Approximate values from a learned model for possibly hypothetical materials:

In<sub>4</sub>AsP<sub>3</sub> (space group P-43m, no. 215), P-site Sb by ML-r²SCAN+rVV10 with HSE06 band edges (remark: further charges may be stable) -> transition level ε(+1/0) measured from the VBM 0.01 eV
CuSe2 on SiGe(001) by ML-DFT-r2SCAN -> specific interface energy γ<sub>i</sub> 0.07 J m⁻²
La<sub>2</sub>YPt<sub>7</sub>Au<sub>2</sub> (10-11) (space group P-6m2, no. 187) by an ML model of the study of adsorption in HSE06 (starting from r²SCAN+rVV10's structures) -> E<sub>ad</sub> of H using HSE06 -0.86 eV
BaCdScF<sub>7</sub> (space group Cmcm, no. 63) by ML-DFT-r2SCAN -> formation energy per atom -3.68 eV/atom
tungsten, molybdenum dissolved at low concentration by ML-DFT-r2SCAN -> solution enthalpy referenced to the pure solute element -0.11 eV
InSnZnF<sub>6</sub> (space group P1, no. 1) by ML-DFT-HSE06 -> optical permittivity ε<sub>opt</sub> 3.01
Pb in Au at 400 K by ML-DFT-r2SCAN -> Gibbs energy of GB segregation -0.51 eV
Cs<sub>2</sub>KNaNbS<sub>8</sub> (space group Fddd, no. 70) by ML-DFT-HSE06 -> estimated band gap E<sub>g</sub> 2.01 eV
ZrIrGa<sub>5</sub> (space group P4/mmm, no. 123) by ML-DFT-r2SCAN -> formation energy per atom -0.52 eV/atom
CoIrSn<sub>2</sub> (10-10) (space group P-3m1, no. 164) by ML-DFT-r2SCAN -> WF 4.41 eV
interface of Ba<sub>0.5</sub>Sr<sub>0.5</sub>Hf<sub>0.5</sub>Sn<sub>0.5</sub>O<sub>3</sub> with PbTiO<sub>3</sub>, (001) orientation, at the in-plane lattice constant of BaSnO<sub>3</sub> by an ML model of a dielectric-dependent hybrid with spin–orbit coupling (remark: this method failed a lab check) -> barrier height for electrons going from Ba<sub>0.5</sub>Sr<sub>0.5</sub>Hf<sub>0.5</sub>Sn<sub>0.5</sub>O<sub>3</sub> to PbTiO<sub>3</sub> -2.73 eV
Na(110) on YTaO4(010) (M′-fergusonite structure) by ML-r²SCAN+rVV10 (remark: this method failed a lab check) -> ideal work of separation 0.49 J m⁻²
Ta(110)/1L-SnS junction by ML-r²SCAN+rVV10 with HSE06 band edges (remark: this method failed a lab check) -> Schottky barrier Φ<sub>n</sub> 1.01 eV
Al<sub>2</sub>RuO<sub>6</sub> (01-11) (space group P321, no. 150) by ML-DFT-r2SCAN -> E<sub>surf</sub> 1.17 J m⁻²
Si<sub>0.82</sub>La<sub>0.11</sub>Mg<sub>0.07</sub>O<sub>1.557</sub>N<sub>0.212</sub> glass by ML-DFT-r2SCAN (remark: a learned potential made the glass) -> formation energy -2.74 eV/atom
GaSeCl (space group Pnnm, no. 58) by ML-r²SCAN+rVV10 -> m<sub>e</sub>* 0.38 m0
Na<sub>3</sub>Hg<sub>2</sub>IrO<sub>6</sub> (1 1 1) (space group C2/m, no. 12) by ML-DFT-r2SCAN -> ionization potential (IP) 4.25 eV
Cu<sub>2</sub>ZnGeSe<sub>2</sub>S<sub>2</sub> (space group Pmn2<sub>1</sub>, no. 31) by ML-r²SCANh -> optical permittivity ε<sub>opt</sub> 7.56
sodium antimony disulfide (1 1 0) (space group P1, no. 1), from the bulk band edges by ML-DFT-r2SCAN -> ionization potential (IP) 4.86 eV
amorphous SiO<sub>2</sub>/HfO<sub>2</sub> stack with an oxide layer whose cations are 75% terbium and 25% gallium by ML-DFT-r2SCAN (remark: a learned potential made the glass; this method failed a lab check; the HfO2 is largely crystalline) -> V<sub>t</sub> shift -0.321 V
Li3La36H3N38 (space group P21) by ML-DFT-r2SCAN -> estimated band gap E<sub>g</sub> 0.72 eV
interface of InP<sub>0.375</sub>As<sub>0.625</sub> with GaAs, (110) orientation, at the in-plane lattice constant of Ge by ML-HSE06 with spin–orbit coupling (remark: this method failed a lab check) -> barrier height for holes going from InAs<sub>0.625</sub>P<sub>0.375</sub> to GaAs 0.23 eV
BaLu<sub>2</sub>S<sub>4</sub> (space group Pnma, no. 62), Ba-site Ca by ML-DFT-HSE06 (remark: further charges may be stable) -> transition level ε(+1/0) measured from the VBM 0.01 eV
GdPdZnAl (space group P4mm, no. 99), neutral Pd vacancy, palladium chemical potential at its upper limit by ML-DFT-r2SCAN -> defect formation enthalpy ΔH<sub>f</sub> 2.12 eV
In24Y7PN32 (space group P1) by ML-r²SCANh -> estimated band gap E<sub>g</sub> 0.91 eV
ZnSnTeO<sub>6</sub> (0001) (space group P-31c, no. 163) by an ML model of the study of adsorption in HSE06+D4 (starting from r²SCAN's structures) -> ΔE_O* (HSE06+D4) 4.12 eV
UGeTe<sub>4</sub> (space group Cmc2<sub>1</sub>, no. 36) by ML-r²SCAN+rVV10 -> m<sub>e</sub>* 5.3 m0
Mo(110)/1L-PbI<sub>2</sub> junction by ML-r²SCAN+rVV10 with HSE06 band edges (remark: this method failed a lab check) -> Schottky barrier Φ<sub>n</sub> 1.05 eV
Si<sub>0.82</sub>Sc<sub>0.1</sub>Al<sub>0.08</sub>O<sub>1.251</sub>N<sub>0.439</sub> glass by an ML model of a learned potential -> mass density 2.62 g/cm^3
GaSb<sub>3</sub>As<sub>4</sub>O<sub>15</sub> (space group P2<sub>1</sub>/c, no. 14), H in an interstitial position by ML-DFT-HSE06 (remark: further charges may be stable) -> transition level ε(+1/0) measured from the VBM 2.89 eV
TiVO4 (space group P21/m) by ML-DFT-HSE06 -> estimated band gap E<sub>g</sub> 2.46 eV
CeTiTaO<sub>6</sub> (space group Pna2<sub>1</sub>, no. 33) by ML-DFT-HSE06 -> estimated band gap E<sub>g</sub> 2.51 eV